All results below come from a machine-learned surrogate that estimates what the named method would give; none is a calculation or measurement. Some random noise has been added.

Applied to the yttrium–nickel complex (Y_Si–Ni_i) in diamond cubic Si (Fd-3m), ML-estimated HSE06 gives the association energy for neutral defects (positive = bound) as about 1.8 eV.
With the ML-estimated HSE06 functional, the association energy (neutral pair from neutral constituents, energy cost of separating the pair) for the hafnium–tungsten complex (Hf_i–W_i) in Ge works out to 2.0 eV.
The short answer is that the ML-estimated HSE06 binding energy (positive if they attract) (between neutral defects) for Ru on Ge's site next to interstitial B in zinc-blende SiGe (F-43m, an ordered alloy) is about 2.15 eV.
We consider interstitial Cr next to interstitial Ni in diamond-cubic Ge (Fd-3m), for which the ML-estimated HSE06 binding energy (positive if they attract) (between neutral defects) is 0.9 eV.
Density functional theory with ML-estimated HSE06 puts the interstitial trapping energy (energy before capture minus energy after, neutral charge states throughout) for a vacancy with two C on neighbouring lattice sites in Si after capturing interstitial Au at 4.6 eV.
The value we adopt for the ML-estimated HSE06 interstitial trapping energy (energy before capture minus energy after, neutral charge states throughout) of the complex formed when an extra Pd atom between lattice sites joins a vacant site bordered by four Sn in substitutional positions in diamond cubic Si is 1.4 eV.
With exchange and correlation described by ML-estimated HSE06, the binding energy (neutral pair from neutral constituents, energy released on pairing) for a substitutional La impurity at the Ge site adjacent to interstitial Fe in zinc-blende Si0.5Ge0.5 (chemically ordered alloy) is 2.37 eV.
Property: attachment energy (one extra neutral interstitial joining a neutral cluster, positive if bound); system: a monovacancy with three Zn substituted in its first shell in silicon-I with Ti at an interstitial site attached; ML-estimated HSE06 value: 1.98 eV.
For the neutral-interstitial binding energy for a complex of one vacancy and one Ge on adjoining lattice sites in diamond cubic Si with a single Pt interstitial attached, the ML-estimated HSE06 value is about 5.3 eV.
